Surrogate-model predictions

## P4/mmm FePt(001) on P-43m Cu3VS4(100)
ML-estimated r2SCAN+rVV10 results
remark: this method failed a lab check: work of separation
work of separation (WoS): 2.55 J/m2

## P-31c Ti3O(10-10) on R-3c Ga2O3(10-11)
ML-estimated r2SCAN+rVV10 results
remark: this method failed a lab check: work of separation
work of separation (WoS): 3.47 J/m2

## RuAl(110)–baryte-type BaSO4(100) interface
ML-estimated r2SCAN+rVV10 results
remark: this method failed a lab check: a work of adhesion's change between two substrates
interfacial cleavage energy: 0.59 J/m2

## Fm-3m HfN(100) on a Pm-3m BaNbO3(110) substrate
ML-estimated r2SCAN+rVV10 results
work of separation (WoS): 1.62 J/m2